Neither calculated nor measured, every value below is a machine-learned model's estimate of what the named method would find. Some random noise has been added.

For the Co (0001)/In2O3 (11-20) (corundum type) stack with 4.4e14 oxygen atoms per square centimetre between the layers (remark: not checked against measurements), we find the surrogate DFT (r2SCAN) relaxed separation energy per unit area to be 1.3 J/m^2.
In the case of an interstitial zirconium atom sitting between the ZrH film and the Si (110) surface (remark: an idealized interface), the dopant segregation energy from surrogate DFT (r2SCAN) is -2.2 eV.
The interfacial work of separation (both surfaces relaxed, impurity retained by the one that binds it more strongly) obtained with surrogate DFT (r2SCAN) for the Ag (111)-on-Ti-terminated Mn5Si3-structured Ti5Si3 (0001) interface carrying an amount of nitrogen equivalent to 0.43 ML (remark: not checked against measurements) is 0.6 J/m^2.
At the surrogate r2SCAN+rVV10 level, the film-substrate work of separation (including relaxation, with the impurity remaining on the surface where it is more stable) for Ti (0001) on β-YF3-structured YF3 (001) with 6.9e14 atoms/cm² of manganese where the two meet (remark: this method failed a lab check: a work of adhesion's change between two substrates) is about 0.9 J/m^2.
In the surrogate DFT (r2SCAN) description of a single fluorine interstitial where a-Ta0.9Nb0.1O2.5 meets Si (001) (remark: an idealized interface; a learned potential made the glass), the interfacial dopant segregation energy is -2.17 eV.
Here the bulk-to-interface transfer energy (dopant energy at the best interface site minus that in the semiconductor) for a single antimony atom replacing Ge at the boundary between Ge (111) and a film of Ru (hcp) (remark: an idealized interface) is given by surrogate DFT (r2SCAN) as -1.3 eV.
Next is the chlorine interstitial bound to a vacancy whose nearest neighbours include three Bi in diamond-cubic Ge, where surrogate hybrid DFT (HSE06) puts the interstitial trapping energy (energy before capture minus energy after, neutral charge states throughout) at about 1.88 eV.
Applied to a single aluminum interstitial added to a vacancy whose nearest neighbours include four In in diamond cubic Si, surrogate hybrid DFT (HSE06) gives the attachment energy (one extra neutral interstitial joining a neutral cluster, positive if bound) as 1.4 eV.
Note that the surrogate r2SCAN+rVV10 relaxed work of separation (impurity left on the energetically preferred surface) for the NiAl (110)-on-N-terminated ε-Fe2N-structured Ta2N (-12-11) interface carrying fluorine impurities at 3.9e14 cm⁻² (remark: this method has passed no lab check, and failed one on pairs that react) is about 1.7 J/m^2.
The surrogate DFT (r2SCAN) functional places the interface segregation energy (lowest-energy interface site minus semiconductor bulk site) for the O_i defect at an interface site in the Y/Si (110) stack (remark: an idealized interface) at -3.2 eV.
If you need the E_b (neutral pair from neutral constituents, isolated defects minus complex) for a Na interstitial defect complexed with a substitutional Cu impurity in diamond cubic elemental silicon, surrogate hybrid DFT (HSE06) gives 1.6 eV.
Checked the surrogate hybrid DFT (HSE06) interstitial binding energy (relative to the existing neutral cluster and a distant neutral interstitial, positive if bound) for a vacancy decorated with one Ga on adjacent substitutional sites in α-Ge with a single vanadium interstitial attached and got 2.8 eV.
The Eb for neutral defects (isolated defects minus complex) that surrogate hybrid DFT (HSE06) assigns to the N_i-Cr_i associate in silicon-I is about 1.85 eV.
[surrogate hybrid DFT (HSE06)] The overall cluster binding energy (all species neutral, positive when more stable than the fully separated parts) for the B2N2V complex in diamond cubic Si (Fd-3m) is 6.2 eV.
The surrogate DFT (r2SCAN) work of separation after relaxation for the CuPd (110)/fluorite-structured PbF2 (111) junction incorporating 5.8 atoms of nitrogen per square nanometre (remark: not checked against measurements) is 0.0 J/m^2.
With surrogate DFT (r2SCAN), the relaxed work of separation (impurity left on the energetically preferred surface) for Al3Sc (111)/anti-CdI2-structured Ta2C (01-11) with silicon at an areal density of 10.3 nm^-2 between film and substrate (remark: not checked against measurements) is 1.7 J/m^2.
The pair binding energy (neutral pair from neutral constituents, > 0 is attractive) that surrogate hybrid DFT (HSE06) assigns to a nearest-neighbor Ta_Ge–Ru_Ge pair in diamond-cubic germanium (#227) is about 2.03 eV.
